A fitted model's guesses for materials that may not exist

Ca<sub>2</sub>OSe in I-42d, N substituting for O, in the growth limit that most favours this defect
functional: ML-r2SCAN with HSE06 band edges
remark: further charges may be stable
defect formation energy E^f for a mid-gap Fermi level: 1.3 eV